A machine-learned model estimated all of the following values to approximate the stated functional; they are not calculations or measurements. Some random noise has been added.

ML-predicted r2SCAN meta-GGA puts the segregation energy (best interface site versus semiconductor bulk, negative values favour pile-up) for sodium at an interstitial site at the interface of Si(111) with an overlayer of Ca<sub>2</sub>N (remark: an idealized interface) at -0.6 eV.
Checked the ML-predicted r2SCAN meta-GGA segregation energy (dopant energy at the best interface site minus that inside the semiconductor) for a single antimony atom replacing Ge at the YGe/Ge(001) interface (remark: an idealized interface) and got -1.0 eV.
The short answer is that the ML-predicted r2SCAN meta-GGA segregation energy per dopant atom for a single vanadium interstitial at the buried interface of Nb<sub>2</sub>Se<sub>3</sub> (relaxed from COD 2107255)-covered Si(110) (remark: an idealized interface) is about -1.7 eV.
The value we adopt for the ML-predicted r2SCAN meta-GGA segregation energy (energy change on moving the dopant from inside the semiconductor to its most stable interface site) of the nitrogen interstitial placed at the ZrAs (relaxed from COD 9008970)-on-Si(111) interface (remark: an idealized interface) is -1.3 eV.
Within the ML-predicted r2SCAN meta-GGA approximation, the minimum segregation energy (interface minus semiconductor interior, at the most favourable site) for one sodium atom in an interstitial position in the interfacial region of Pd/SiGe(110) (remark: an idealized interface) takes the value -2.1 eV.
In this work, the interstitial trapping energy for the vacancy-centred Sn4V cluster in diamond-cubic germanium (Fd-3m) after capturing an extra sulfur atom between lattice sites (remark: all defects neutral) at the ML-predicted HSE06 hybrid DFT level is 2.5 eV.
For the relaxed work of separation (cost per unit area of detaching the film, with the impurity on the more favourable face) for an interface holding hydrogen impurities at 2.1e14 cm⁻² between RuAl(110) and MnP-structured NiGe(011) (remark: not checked against measurements), the ML-predicted r2SCAN meta-GGA value is 2.4 J/m2.
As for the TiAl(101)/X1 oxyorthosilicate-structured La<sub>2</sub>SiO<sub>5</sub>(-101) junction incorporating 1.0e15 fluorine atoms per square centimetre (remark: not checked against measurements), the work of adhesion (energy per area to part the interface into relaxed surfaces, leaving the impurity where the energy is lower) with ML-predicted r2SCAN meta-GGA comes out at 0.3 J/m2.
ML-predicted HSE06 hybrid DFT puts the trap binding energy (last interstitial only, all species neutral, positive if trapped) for an extra cobalt atom between lattice sites attached to a dopant-vacancy complex of composition Si4V in germanium at 4.46 eV.
